Within ML-r2SCAN+rVV10 with HSE06 band edges, Li_La in hexagonal La₃LiGeSe₇ in P6₃, No. 173 (in the growth regime where the defect forms most readily) (remark: further charges may be stable) is found to have a defect formation energy with EF halfway between the VBM and CBM of 0.91 eV.
N_O in orthorhombic Bi₂O₃ in Pccn, No. 56 (in the growth regime where the defect forms most readily) was studied in ML-r2SCAN with HSE06 band edges (remark: further charges may be stable), where its defect formation energy with EF halfway between the VBM and CBM equals 2.79 eV.